Predictions of a model fitted to DFT for known or invented materials (not first-principles results).

compound; space group; theory; modulus of elasticity in shear [GPa]
Mg3V3Ga2B; P-62m, no. 189; ML-DFT-r2SCAN; 58
Ba4Pd3Ga; P3, no. 143; ML-DFT-r2SCAN; 9.3
Ac2Ag5Mg5; Pmmm; ML-DFT-r2SCAN; 26.2
Al5As3S; P63/mcm; ML-DFT-r2SCAN; 28.0
Hf3Ni2Rh2As4; P21/m, no. 11; ML-DFT-r2SCAN; 64
Sr2ZrNbZn2Si3; Cmc21; ML-DFT-r2SCAN; 44.8
Cr4Pt12B; Im-3m, no. 229; ML-DFT-r2SCAN; 70
As5Zn; Cmmm, no. 65; ML-DFT-r2SCAN; 29.5